Sn(AsO₄)F (space group P2₁/c) by ML-DFT (r2SCAN) (remark: without LO-TO splitting) → top optical phonon 961 cm-1
TeF₅ (space group C2/c) by ML-r2SCAN+U+rVV10 (remark: without LO-TO splitting) → top optical phonon 671 cm-1
CsNaO2 (space group P63/mmc) by ML-DFT (r2SCAN) (remark: without LO-TO splitting) → top optical phonon 798 cm-1
Ba2Ca4Pa3Sb9 (space group P21/c) by ML-DFT (r2SCAN) (remark: without LO-TO splitting) → top optical phonon 199 cm-1
CdSiP2 (space group Pna21) by ML-DFT (r2SCAN) (remark: without LO-TO splitting) → top optical phonon 494 cm-1
Sc₄CdHgSe₈ (space group F4̄3m) by ML-r2SCAN+rVV10 (remark: without LO-TO splitting) → top optical phonon 293 cm-1
RbPdPS₄ (space group I4/mcm) by ML-r2SCAN+rVV10 (remark: without LO-TO splitting) → top optical phonon 606 cm-1
Ca₃ZnSe₄ (space group P4/mmm) by ML-r2SCAN+rVV10 (remark: without LO-TO splitting) → top optical phonon 238 cm-1
AsOSe (space group C2) by ML-r2SCAN+rVV10 (remark: without LO-TO splitting) → top optical phonon 719 cm-1
Sr₃Be₂O₅ (space group Immm) by ML-r2SCAN+U (remark: without LO-TO splitting) → top optical phonon 940 cm-1
Zn₄TeS₃ (space group Pmn2₁) by ML-HSEsol (remark: without LO-TO splitting) → top optical phonon 329 cm-1
Ra₃Li₉Be₂Zn₂P₁₄ (space group P2₁/c) by ML-r2SCANh (remark: without LO-TO splitting) → top optical phonon 571 cm-1
MgBeP₄O₁₂ (space group C222₁) by ML-DFT (r2SCAN) (remark: without LO-TO splitting) → top optical phonon 1336 cm-1
Ca₂Na₃RuO₆ (space group C2/m) by ML-DFT (r2SCAN) (remark: without LO-TO splitting) → top optical phonon 613 cm-1
Tb3FeBi3SbSe10 (space group P1) by ML-r2SCAN+rVV10 (remark: without LO-TO splitting) → top optical phonon 223 cm-1
KVOF₄ (space group P2₁/c) by ML-DFT (r2SCAN) (remark: without LO-TO splitting) → top optical phonon 1057 cm-1